# Properties predicted by machine learning

Within ML-DFT-r2SCAN, Ag8CuV7F48 (C2/m) is found to have an estimated bandgap of 0.0 eV.
Within ML-DFT-r2SCAN, Hf₂Sc₂TiGe₃O₁₅ (P6̄c2, #188) is found to have an estimated bandgap of 3.3 eV.
GaSb9Pt3 (C2/m) was studied in ML-DFT-r2SCAN, where its estimated bandgap equals 0.0 eV.
Within ML-DFT-r2SCAN, RbNi12Be8CdAs4 (I-4m2) is found to have an estimated bandgap of 0.0 eV.
Within ML-r2SCAN+rVV10, Cs₂RbLa₃Mn₁₂Te₉ (P1̄, #2) is found to have an estimated bandgap of 0.1 eV.
Within ML-r2SCAN+rVV10, titanium indium nitride (Ti₂In₂N) (P3̄m1, #164) is found to have an estimated bandgap of 0.0 eV.
Within ML-DFT-r2SCAN, Mg₄InFe₇Co₈Pt₁₄ (P1, #1) is found to have an estimated bandgap of 0.0 eV.
calcium palladium gallium germanide (Ca₂Pd₃GaGe₄) (P4̄m2, #115) was studied in ML-DFT-r2SCAN, where its estimated bandgap equals 0.0 eV.